Crystal	Symmetry	Method	Bulk modulus K [GPa]
Bi9Sb4Ir3S24	R3	ML-r²SCAN	33.9
PbMgGa₄Al₄F₃₀	#2	ML-r²SCAN+rVV10	48.2
Cs3AuPb2Sn2	Pmmn	ML-r²SCAN+rVV10	15.2
FeIn2Al2O6N	P63mc	ML-r²SCAN+U	200
V₂NbAgN	#63	ML-GGA-PBEsol	198
VSb₃	#166	ML-r²SCAN+rVV10	58
SnF₃·9H₂O	#146	ML-r²SCAN+U+rVV10	23.0
AgIn₃Se₅	#4	ML-r²SCAN+rVV10	31.6
La₁₃Si₁₀OsO₄₂	#146	ML-r²SCAN+U	107
Bi2Hf4N3	P-3m1	ML-r²SCAN	68
Y3TiBiPd9Au4	Cmcm	ML-r²SCAN	134
Zr₃AuZn₂	#123	ML-r²SCAN	122
Mg3Ir4Ge4	Immm	ML-r²SCAN	149
Sr₉TaNb₂V₆O₂₇	#148	ML-r²SCAN	181
Rh₅NbSb₆	#65	ML-r²SCAN	146
Mg₂TaN₃	#9	ML-r²SCAN	176
YTi₂O₅	#55	ML-r²SCAN+rVV10	176
Tl₂TeSe₆	#150	ML-r²SCAN+rVV10	27.1
Hf₆AlCd₃Ru₂W	#155	ML-r²SCAN	136
Pt₃In₅Ga	#119	ML-r²SCAN	109
Er₅P₄S	#87	ML-r²SCAN+D4	98
Y₂NiZnGe₂	#25	ML-r²SCAN	96
TaZn3SiAu3	P-6m2	ML-r²SCAN	138
Tm₅RuTi₂	#55	ML-r²SCAN+rVV10	66